Calculated results with some random noise added

At the approximate HSE level, a defect pair of a titanium-for-hafnium substitution and a strontium-for-hafnium substitution in m-hafnium dioxide shows a (2-/3-) level relative to the valence band maximum of 4.12 eV.